Calculated results with some random noise added

crystal & space group & system & theory & remark & result \\
\hline
monoclinic HfO2 & P21/c & Mg on Hf's site next to W on Hf's site & approximate HSE06 & - & E$_{b}$ (Mg$_\text{Hf}$′′ + W$_\text{Hf}$′ → (Mg$_\text{Hf}$-W$_\text{Hf}$)′′′, positive if bound) -0.33 eV \\
ordered Hf$_{0.5}$Zr$_{0.5}$O$_{2}$ & Pc, no. 7 & vacancy-H pair (V$_\text{Hf}$–H$_\text{i}$), an ordered alloy & approximate HSE06 & the host may rearrange around v_Hf–H_i(+1); v_Hf(0) can rearrange into a lower defect; the host may rearrange around v_Hf(0); v_Hf can rearrange into a lower defect & E$_{b}$ (V$_\text{Hf}^{×}$ + H$_\text{i}^{•}$ → (V$_\text{Hf}$-H$_\text{i}$)$^{•}$, positive if bound) 1.56 eV \\
monoclinic ZrO2 & P21/c & Ge on Zr's site next to Hf on Zr's site & approximate HSE06 & - & E$_{b}$ (Ge$_\text{Zr}^{•}$ + Hf$_\text{Zr}^{×}$ → (Ge$_\text{Zr}$-Hf$_\text{Zr}$)$^{•}$, positive if bound) -0.36 eV \\
diamond cubic Si & - & Sn-F pair (Sn$_\text{Si}$–F$_\text{i}$) & approximate HSE06 & - & E$_{b}$ (Sn$_\text{Si}^{×}$ + F$_\text{i}^{•}$ → (Sn$_\text{Si}$-F$_\text{i}$)$^{•}$, positive if bound) 0.05 eV \\